{"formula": "Sc4PdCu2Cr", "sg": "R-3m", "xc": "ML-r2SCAN meta-GGA", "absorption of a small sphere in water (400 to 700 nm) [μm²/μm³]": 23.8}
{"formula": "Hf2MnRh5B2", "sg": "P4/mbm", "xc": "ML-r2SCAN meta-GGA", "absorption of a small sphere in water (400 to 700 nm) [μm²/μm³]": 12.2}
{"formula": "SrNdSe2", "sg": "R-3m", "xc": "ML-r2SCAN+rVV10", "absorption of a small sphere in water (400 to 700 nm) [μm²/μm³]": 9.5}
{"formula": "Y8C3Te3Au", "sg": "R-3m", "xc": "ML-r2SCAN meta-GGA", "absorption of a small sphere in water (400 to 700 nm) [μm²/μm³]": 14.0}
{"formula": "La4 Ni1 Pd7 Sr4", "sg": "Pmn2₁, no. 31", "xc": "ML-r2SCAN meta-GGA", "absorption of a small sphere in water (400 to 700 nm) [μm²/μm³]": 20.6}
{"formula": "Al5 Ca2 Ga2", "sg": "P4/mmm, no. 123", "xc": "ML-r2SCAN meta-GGA", "absorption of a small sphere in water (400 to 700 nm) [μm²/μm³]": 9.5}
{"formula": "Ga2 Rh1 Zr1", "sg": "Pbam, no. 55", "xc": "ML-r2SCAN meta-GGA", "absorption of a small sphere in water (400 to 700 nm) [μm²/μm³]": 12.6}
{"formula": "Ga4 Pd1", "sg": "R3, no. 146", "xc": "ML-r2SCAN meta-GGA", "absorption of a small sphere in water (400 to 700 nm) [μm²/μm³]": 8.27}